- Zn4Cd3Se6S: ML-estimated ion-clamped dielectric constant ~ 6.4
Using Ba2Ca2As2O? Its ML-estimated room-temperature thermal conductivity is 1.1 W/(m K).
Does anyone have the ML-estimated rigidity modulus of Mn2.6Ga0.98Ag0.02 handy?
It's 65 GPa.
The ML-estimated formation enthalpy of AsO is generally given as -1.1 eV/atom.
Re: ML-estimated thermal conductivity of BiNa6O7
It's 0.0478 W/(cm K).
In the case of Sr3P, the room-temperature ML-estimated modulus of compression is 17.1 GPa.
Note that the room-temperature ML-estimated formation enthalpy of tetragonal CuLiS (P4/nmm) is -0.9 eV per atom.
Near room temperature, the ML-estimated band-gap energy of Ga0.4In0.6Sb is 0.11 eV.